According to ML-r2SCAN+rVV10, amorphous In2O3-GeO2-Ga2O3-SnO2 (27.9 mol% In2O3, 18.6 mol% SnO2 and 15 mol% Ga2O3, balance GeO2) (remark: a learned potential made the glass) has a formation energy of -1.81 eV/atom.
At the ML-r2SCAN+rVV10 level, amorphous Hf0.58Mg0.2Al0.15Si0.07OxNy (N/(N+O) = 0.5) (remark: a learned potential made the glass) shows a formation energy of -2.45 eV/atom.